* tantalum cobalt arsenide Ta4Co5As5 (No. 82), tin-on-arsenic substitution: ML-r2SCAN with HSE06 band edges (remark: further charges may be stable) (+1/0) defect level above the top of the valence band 0.70 eV
* Y6PSe4NO2 (No. 2), oxygen vacancy: ML-r2SCAN with HSE06 band edges (remark: further charges may be stable) (+1/0) defect level above the top of the valence band 1.81 eV
* copper sulfide Cu2S3 (No. 43), manganese-on-copper substitution: ML-r2SCAN with HSE06 band edges (remark: further charges may be stable) (+1/0) defect level above the top of the valence band 0.88 eV
* CrIn24Si23O72 (No. 5), interstitial hydrogen: ML-HSE (remark: further charges may be stable) (+1/0) defect level above the top of the valence band 1.80 eV
* B4C (boron carbide) (No. 8), aluminum-on-carbon substitution: ML-r2SCAN with HSE06 band edges (remark: further charges may be stable) (+1/0) defect level above the top of the valence band 1.68 eV
* zircon-type yttrium orthovanadate, zirconium-on-yttrium substitution: ML-r2SCAN with HSE06 band edges (remark: further charges may be stable) (+1/0) defect level above the top of the valence band 3.68 eV
* benitoite-type MgKP3O9, oxygen vacancy: ML-DD-RSH-CAM (remark: further charges may be stable) (+1/0) defect level above the top of the valence band 3.86 eV
* Hg2GeO4 (No. 70), promethium-on-mercury substitution: ML-HSE (remark: further charges may be stable; 4f levels left out) (+1/0) defect level above the top of the valence band 2.27 eV
* CdMgSi2P4 (No. 82), neodymium-on-cadmium substitution: ML-DD-RSH-CAM (remark: further charges may be stable; 4f levels left out) (+1/0) defect level above the top of the valence band 2.08 eV
* ordered AlSb0.125As0.875 (No. 216), silicon-on-aluminum substitution: ML-r2SCAN with HSE06 band edges (remark: further charges may be stable) (+1/0) defect level above the top of the valence band 1.58 eV
* silver cadmium aluminum telluride AgCd2AlTe4 (No. 121), titanium-on-aluminum substitution: ML-r2SCAN+rVV10 with HSE06 band edges (remark: further charges may be stable) (+1/0) defect level above the top of the valence band 0.69 eV
* Li3NbO3 (P63/mmc), interstitial O: ML-HSE (remark: further charges may be stable) (+1/0) defect level above the top of the valence band 0.10 eV
* Na2RbKCs2As2 (No. 1), potassium antisite on the arsenic site: ML-r2SCAN with HSE06 band edges (remark: further charges may be stable) (+1/0) defect level above the top of the valence band 0.78 eV
* ordered Ga0.5Al0.5Sb (No. 115), magnesium-on-aluminum substitution: ML-HSE (remark: further charges may be stable) (+1/0) defect level above the top of the valence band 0.01 eV
* ZnTiN2 (zinc titanium nitride) (No. 156), native titanium interstitial: ML-r2SCAN with HSE06 band edges (remark: further charges may be stable) (+1/0) defect level above the top of the valence band 1.98 eV
* Zn3Se2S (Cc), V on Zn's site: ML-r2SCAN with HSE06 band edges (remark: further charges may be stable) (+1/0) defect level above the top of the valence band 1.59 eV